Estimates for ideal, clean interfaces

crystal & theory & work of separation [J/m²] \\
\hline
Au(110) grown on FeAl$_3$Si$_2$(001) & estimated r²SCAN+rVV10 & 3.4 \\